Neural-network predictions for known or invented materials:

Pnma gadolinium aluminate (110)/Pnma germanium selenide (100) heterojunction | ML-r2SCAN+rVV10 with HSE06 band edges (remark: 4f levels left out) | conduction offset (film less substrate): 2.4 eV
Pm-3m Ca3SnO(110)/Cmce phosphorus(010) heterojunction | ML-r2SCAN+rVV10 with HSE06 band edges | conduction offset (film less substrate): 0.5 eV
Fm-3m magnesium germanide (111)/R-3 chromium germanium telluride (0001) heterojunction | ML-r2SCAN+rVV10 with HSE06 band edges | conduction offset (film less substrate): 0.2 eV
P-3m1 SrZn2As2(10-11)/Fm-3m cesium fluoride (100) heterojunction | ML-r2SCAN+rVV10 with HSE06 band edges | conduction offset (film less substrate): -0.9 eV
Fm-3m lead selenide (100)/R-3m barium orthovanadate (0001) heterojunction | ML-r2SCAN+rVV10 with HSE06 band edges | conduction offset (film less substrate): -2.3 eV
P63mc cadmium bromide (0001)/Fm-3m zirconia(111) heterojunction | ML-r2SCAN+rVV10 with HSE06 band edges | conduction offset (film less substrate): -1.3 eV
Fm-3m rubidium fluoride (100)/Pm-3m barium zirconate (100) heterojunction | ML-r2SCAN+rVV10 with HSE06 band edges | conduction offset (film less substrate): 0.2 eV
Fm-3m strontium telluride (100)/P212121 BeO2H2(001) heterojunction | ML-r2SCAN+rVV10 with HSE06 band edges | conduction offset (film less substrate): -1.3 eV